Y₂SnSb(111) surface (space group Cmcm) | ML-r²SCAN+rVV10 | surface formation energy 0.9 J/m2